Approximate values from a learned model for materials that may not exist (not calculations).

Calculations on the magnesium hafnium hydride MgHf2H6 in C2221, no. 20 with ML-r²SCAN yield an energy of formation of -0.44 eV per atom.

With ML-r2SCAN+rVV10, we obtain for intermetallic BaAg5Sn7 in P63/m, no. 176 an energy of formation of -0.07 eV per atom.

With ML-HSE06+D3, we obtain for the aluminum molybdenum fluoride Al2MoF6 in P-3m1, no. 164 an energy of formation of -2.95 eV per atom.

Calculations on Na2CdTiF8 in Cmmm with ML-r²SCAN yield an energy of formation of -3.18 eV per atom.